formula	theory	density [g/cm³]
amorphous Si10Sb6S84	an ML model of a learned potential	2.15
amorphous Ge-Te-S-Si (28 at.% Te, 23 at.% S and 8 at.% Si, balance Ge)	an ML model of a learned potential	4.28